Machine-learning estimates, not calculations

PtSb(10$\bar{1}$0) on top of Sn(110); ML-estimated r2SCAN+rVV10; work of separation per unit area: 1.29 J/m²
RuO$_2$(110) on top of SrS(100); ML-estimated r2SCAN+rVV10 (remark: this method failed a lab check: work of separation); work of separation per unit area: 0.93 J/m²
NdGa$_2$(10$\bar{1}$1) on top of bcc W(100); ML-estimated r2SCAN+rVV10; work of separation per unit area: 3.88 J/m²
ruthenium diboride-structured OsB$_2$(210)–Al(001) interface; ML-estimated r2SCAN+rVV10 (remark: this method has passed no lab check, and failed one on pairs that react); interface separation energy: 2.74 J/m²
Cmcm HfSi2(001) on Fd-3m Ge(100); ML-estimated r2SCAN+rVV10 (remark: this method failed a lab check: work of separation); work of separation per unit area: 1.62 J/m²
AlAs(111)B on top of CaZn$_2$P$_2$(0001); ML-estimated r2SCAN+rVV10; work of separation per unit area: 1.39 J/m²
NaBr(100) on top of ZnGa$_2$Te$_4$(100); ML-estimated r2SCAN+rVV10; work of separation per unit area: 0.15 J/m²
ScRh$_3$(100) on top of NiSb$_2$(010); ML-estimated r2SCAN+rVV10; work of separation per unit area: 2.96 J/m²
Cu(001) on BaSO4(100) (baryte structure); ML-estimated r2SCAN+rVV10 (remark: this method failed a lab check: a work of adhesion's change between two substrates); interface separation energy: 0.59 J/m²
R-3m Bi(01-12) on I4/mmm Mn2Au(001); ML-estimated r2SCAN+rVV10; work of separation per unit area: 2.22 J/m²
Fm-3m Mg2Ge(111) on Pnma MoO3(100); ML-estimated r2SCAN+rVV10; work of separation per unit area: 1.34 J/m²
Pnma SrCaGe(100) on F-43m GaN(110); ML-estimated r2SCAN+rVV10; work of separation per unit area: 1.53 J/m²
CuPd(110) on ZrSi(111) (FeB structure); ML-estimated r2SCAN+rVV10 (remark: this method has passed no lab check, and failed one on pairs that react); interface separation energy: 3.45 J/m²
Pt(001) on NbSi2(11−21) (C40 structure); ML-estimated r2SCAN+rVV10 (remark: this method has passed no lab check, and failed one on pairs that react); interface separation energy: 4.8 J/m²
I4/mmm Y2BiO2(101) on I4/mmm WSi2(110); ML-estimated r2SCAN+rVV10; work of separation per unit area: 1.4 J/m²
MnAl(201) on top of V$_3$Ge(110); ML-estimated r2SCAN+rVV10; work of separation per unit area: 4.57 J/m²
SrGa$_4$(112) on top of YZn(100); ML-estimated r2SCAN+rVV10; work of separation per unit area: 2.06 J/m²
YGe(111) on top of LaSn$_3$(110); ML-estimated r2SCAN+rVV10; work of separation per unit area: 1.49 J/m²
hexagonal La(0001) on top of Sr(10$\bar{1}$1); ML-estimated r2SCAN+rVV10; work of separation per unit area: 1.15 J/m²
VNi$_3$(101) on top of Sn(101); ML-estimated r2SCAN+rVV10; work of separation per unit area: 3.59 J/m²
Ti$_3$Ge(110) on top of ZrSiO$_4$(110); ML-estimated r2SCAN+rVV10 (remark: this method failed a lab check: work of separation); work of separation per unit area: 1.42 J/m²
RbTmO$_2$(0001) on top of InF$_3$(01$\bar{1}$2); ML-estimated r2SCAN+rVV10; work of separation per unit area: 0.53 J/m²
TiC(100) on top of Mo$_2$N(001); ML-estimated r2SCAN+rVV10; work of separation per unit area: 4.63 J/m²
Hf-ended aluminium diboride-structured HfB$_2$(0001)–Cr(110) interface; ML-estimated r2SCAN+rVV10 (remark: this method has passed no lab check, and failed one on pairs that react); interface separation energy: 4.96 J/m²